A fitted model's guesses for known or invented materials (not first-principles results).

tetragonal BaSrCu2S3 (barium strontium copper sulfide) [I4mm] / ML-r2SCAN+rVV10 and r2SCAN / hole polaron mass 1.8 m_e